Estimates from a network trained on simulations for materials that may not exist

Cu2HfSn (Fm-3m), (110) surface; an ML model of the study of adsorption in HSE06 (starting from r2SCAN+rVV10's structures); HSE06 ΔE_ads(H): -0.73 eV
Mo-Co-Ir compound MoCoIr2 (Cmcm), (021) facet; an ML model of the study of adsorption in HSE06 (starting from r2SCAN's structures); energy of adsorption of OH from the Heyd–Scuseria–Ernzerhof (HSE06) functional: -0.73 eV
Sc2Ru3Cu (R-3m), (0001) surface; an ML model of the study of adsorption in HSE06+D4 (starting from r2SCAN's structures); H2O adsorption energy (HSE06+D4): -1.00 eV
Ca-Pd-Ga compound Ca2Pd4Ga5 (Fmmm), (115) facet; an ML model of the study of adsorption in HSE06 (starting from r2SCAN's structures); energy of adsorption of HCOO from the Heyd–Scuseria–Ernzerhof (HSE06) functional: -2.63 eV
molybdenum cobalt boride Mo2CoB2 (P4/mbm), (221) facet; ML-r2SCAN meta-GGA; r2SCAN-calculated hydrogen adsorption energy ΔE_H: -0.87 eV
zirconium ruthenium nitride Zr7RuN8 (Fm-3m), (100) facet; an ML model of the study of adsorption in HSE06 (starting from r2SCAN's structures); HSE06 ΔE_ads(H): -0.89 eV
Y-Au-Al compound Y2Au3Al6 (P-62m), (10-10) facet; ML-r2SCAN meta-GGA; r2SCAN-calculated sulfur adsorption energy ΔE_S: -2.84 eV
silver zinc indium sulfide Ag2ZnIn2S5 (Cm), (010) facet; an ML model of the study of adsorption in HSE06 (starting from r2SCAN's structures); HSE06 ΔE_ads(O): 2.36 eV
neodymium gold antimonide NdAuSb (P63/mmc), (10-12) facet; an ML model of the study of adsorption in HSE06+D4 (starting from r2SCAN+rVV10's structures); CO adsorption energy (HSE06+D4): -0.93 eV
Cr2Sb2Mo3 (I23), (301) facet; ML-RPBE; E_ads(H) from RPBE: -0.59 eV
Fe-Ag compound Fe5Ag3 (P63/mcm), (0001) facet; ML-RPBE; RPBE-calculated adsorption energy E_ads for OH: -0.03 eV
yttrium technetium silicide YTc2Si (Cmcm), (011) facet; an ML model of the study of adsorption in HSE06+D4 (starting from r2SCAN's structures); H adsorption energy (HSE06+D4): -1.24 eV
CaEu2Zn (P4/mmm), (001) surface; ML-RPBE; E_ads(C) from RPBE: 2.23 eV
chromium telluride CrTe4 (P4/mcc), (110) facet; ML-r2SCAN meta-GGA; CO adsorption energy using the regularized-restored SCAN (r²SCAN) functional: -0.30 eV
Fe6Co6SiP5 (P21/m), (100) facet; an ML model of the study of adsorption in HSE06+D4 (starting from r2SCAN's structures); S adsorption energy (HSE06+D4): -1.94 eV
Ca-Au-Al compound Ca17AuAl11 (Cm), (110) facet; ML-RPBE; E_ads(O) from RPBE: -2.47 eV
Ca-Ag-Ga compound Ca2AgGa2 (C2/m), (001) facet; ML-RPBE; E_ads(N) from RPBE: -0.39 eV
CaNi8GeRu21 (C2/m), (30-1) facet; ML-r2SCAN meta-GGA; r2SCAN-calculated hydrogen adsorption energy ΔE_H: -0.84 eV
zinc beryllium selenide Zn3BeSe4 (P-43m), (100) facet; an ML model of the study of adsorption in HSE06+D4 (starting from r2SCAN's structures); O adsorption energy (HSE06+D4): 1.45 eV
zinc zirconium oxide ZnZrO3 (R-3), (0001) facet; an ML model of the study of adsorption in HSE06+D4 (starting from r2SCAN's structures); H2O adsorption energy (HSE06+D4): -0.71 eV
Ca3Mg6SnGeSi3 (P4mm), (001) facet; ML-RPBE; E_ads(N) from RPBE: 0.24 eV
Pb4SbTe3 (I4/mmm), (001) surface; ML-r2SCAN meta-GGA; NH2 adsorption energy using the regularized-restored SCAN (r²SCAN) functional: 0.57 eV
TlB2Se4 (R-3m), (0001) surface; ML-RPBE; RPBE-calculated adsorption energy E_ads for CO: 0.00 eV
indium hafnium tantalum nitride In2Hf2Ta2N3 (P-3m1), (0001) facet; an ML model of the study of adsorption in HSE06+D4 (starting from r2SCAN's structures); O adsorption energy (HSE06+D4): 0.42 eV